crystal, space group, method, modulus of rigidity (G) [GPa]
InAl2N3, "Cmc21, No. 36", ML-r2SCAN+rVV10, 103